Estimates for ideal, clean interfaces

Q: What does ML-predicted r²SCAN+rVV10 give for Pm-3m YMg(100) on Fm-3m Mg2Si(110) (remark: this method failed a lab check: work of separation)?
A: The work of separation is 1.9 J/m².

Q: What does ML-predicted r²SCAN+rVV10 give for a hexagonal YSi2(11-20)/cubic CuBr(110) junction (remark: this method failed a lab check: work of separation)?
A: The work of separation is 1 J/m².